These calculated values have been blurred a little, so none is exact

Task: estimate the approximate HSE06 result for Sb on Si's site next to a vacancy of Ge in zinc-blende SiGe (F-43m) (an ordered alloy) (remark: Sb_Si–v_Ge(-2) can rearrange into a lower defect; Sb_Si–v_Ge can rearrange into a lower defect; v_Ge(-3) can rearrange into a lower defect).
Answer: energy released by the reaction Sb_Si(+1) + v_Ge(-3) → Sb_Si–v_Ge(-2) 2.04 eV

Q: What does approximate HSE06 give for the first-neighbour pair formed by Hf at a site normally held by Zr and the C_O substitutional defect in m-ZrO2?
A: The +3/+1 thermodynamic level below the CBM is 2.27 eV.

Q: What does approximate HSE06 give for the 1NN complex of a single O atom replacing N with a vacant N site in orthorhombic Si2N2O (remark: v_N can rearrange into a lower defect)?
A: The defect-pair binding energy for O_N(+1) + v_N(-1) → O_N–v_N(0) is 2.5 eV.

Q: What does approximate HSE06 give for Ga occupying one Hf site adjacent to the Si_Hf substitutional defect in HfZrO4 (Pc) (an ordered alloy)?
A: The equilibrium binding energy at mid-gap is 0.78 eV.

Q: What does approximate HSE06 give for an extra, interstitial O atom in monoclinic HfO2?
A: The E_C − ε(+1/0) is 5.15 eV.

Q: What does approximate HSE06 give for As at a site normally held by Si immediately neighbouring Zn substituting for Si in silicon?
A: The binding energy (positive if they attract) (Fermi level at the valence band's top) is 0.22 eV.

Q: What does approximate HSE06 give for the 1NN complex of substitutional Zr on the Ga site with the Sn-on-Ga substitution in monoclinic Ga2O3 (remark: at or just beyond a band edge in HSE06)?
A: The +2/0 charge-state transition energy above the VBM is 4.41 eV.

Q: What does approximate HSE06 give for the Cl_O-Mg_Cu complex in Cu2O (Pn-3m) (remark: Cl_O–Mg_Cu(0) can rearrange into a lower defect; Cl_O–Mg_Cu can rearrange into a lower defect)?
A: The +1/0 level, VBM-referenced is 1.38 eV.

Task: estimate the approximate HSE06 result for a complex of substitutional Be on the In sublattice and P replacing an In atom in zinc-blende InP.
Answer: binding energy (Fermi level at the conduction band's bottom) 0.02 eV

Task: estimate the approximate HSE06 result for the P_N substitutional defect with a vacancy left by a missing N atom as its nearest neighbour in wurtzite GaN.
Answer: defect-pair binding energy for P_N(0) + v_N(+1) → P_N–v_N(+1) 0 eV

Q: What does approximate HSE06 give for arsenic substituting for silicon paired with phosphorus on the silicon site in 4H-SiC (P63mc)?
A: The binding energy of the 0 complex is -0.43 eV.

Q: What does approximate HSE06 give for a complex of the O monovacancy and the Ti_Hf substitutional defect at nearest-neighbour separation in hafnon, HfSiO4?
A: The binding energy of the complex formed via Ti_Hf(-2) + v_O(0) → Ti_Hf–v_O(-2) is 0.89 eV.